CdGeAs$_2$(101) (I-42d)/SiO$_2$(10-10) (P3$_2$21) stack | ML-r2SCAN+rVV10 with HSE06 band edges | VBO (film − the substrate): 3.87 eV
a-Hf$_{0.68}$Mg$_{0.32}$O$_{1.68}$ | ML-r2SCAN with HSE06's shift (remark: a learned potential made the glass; this method failed a lab check) | estimated E$_{Tauc}$: 5.58 eV
Co$_5$Zr$_{11}$Sb$_5$As$_2$ in No. 6 | ML-hybrid DFT (HSE06) | estimated energy gap: 0.00 eV
In2SeS2 in I41md, (100) surface, from the bulk band edges | ML-hybrid DFT (HSE06) | ionization potential: 6.39 eV
InCuHf$_4$C$_2$ in No. 187, (21-31) facet | ML-DFT (r2SCAN) | work function: 3.77 eV
Bi$_2$ZnO$_4$ in No. 135, at 300 K | ML-r2SCAN+U | lattice thermal conductivity without isotope scattering: 1.88 W/(m K)
Sr(111) on Bi2O3(−101) (bismite structure) | ML-r2SCAN+rVV10 (remark: this method failed a lab check) | work of interfacial separation per unit area: 2.11 J m⁻²
Td-WTe$_2$/1L WSi$_2$N$_4$ contact | ML-r2SCAN+rVV10 | ideal work of separation (unrelaxed): 0.27 J m⁻²